Throughout this document, values are a machine-learned model's estimates of what the named functional would produce, not calculations or measurements. Some random noise has been added.

Here the relaxed work of separation (impurity left on the energetically preferred surface) for fluorite-type CaF2(111) covered first with 4.9 atoms of Si per square nanometre and then with Rh(001) (remark: not checked against measurements) is given by ML-estimated r2SCAN as about 0.5 J/m².
Next is Te substituting for Si in the interfacial region of Y3Au2 (relaxed from COD 2018283)/Si(001) (remark: an idealized interface), where ML-estimated r2SCAN puts the solute segregation energy (energy with the dopant at its preferred interface site less that with it in the semiconductor) at -2.9 eV.
Question: For a complex of the Ni_B substitutional defect and W on the B sublattice at nearest-neighbour separation in zinc-blende BAs, what is the pair dissociation energy (energy needed to split the neutral pair into isolated neutral defects) in ML-estimated HSE06? Answer: 0.6 eV.
The interface segregation energy (lowest-energy interface site minus semiconductor bulk site) obtained with ML-estimated r2SCAN for a substitutional Be atom at the interface of Zr5Si3 (Mn5Si3 type) on Si(111) (remark: an idealized interface) is -1.82 eV.
The ML-estimated r2SCAN+rVV10 value of the relaxed work of adhesion for Mo(110) on LaAlO3(10-10) (rhombohedral perovskite structure) with an amount of S equivalent to 0.55 ML between them (remark: this method failed a lab check: a work of adhesion's change between two substrates) is 0.28 J/m2.
For NiAl(110) deposited over 6.1e14 F atoms per square centimetre on Mo2C(111) (ζ-Fe2N structure) (remark: not checked against measurements), the relaxed film-substrate work of separation at the ML-estimated r2SCAN level of theory is 0.71 J/m2.
Turning to an interface holding B at 4.5 atoms per nm² between RuAl(110) and Sr-ended SrHfO3(101) (orthorhombic perovskite structure) (remark: not checked against measurements), the ML-estimated r2SCAN film-substrate work of separation (including relaxation, with the impurity remaining on the surface where it is more stable) amounts to about 1.79 J/m².
The value we adopt for the ML-estimated r2SCAN dopant segregation energy of F at an interstitial site at the junction of AuGa and Ge(110) (remark: an idealized interface) is -1.2 eV.
The value we adopt for the ML-estimated r2SCAN+rVV10 relaxed work of separation (cost per unit area of detaching the film, with the impurity on the more favourable face) of Sr(111) on W2B(101) (CuAl2 structure) with 1.62 ML of Mn trapped beneath the film (remark: this method has passed no lab check, and failed one on pairs that react) is about 2.6 J/m2.
In the ML-estimated r2SCAN description of a substitutional P atom at the buried interface of IrGe-covered SiGe(110) (remark: an idealized interface), the segregation energy per dopant atom is about -1.21 eV.
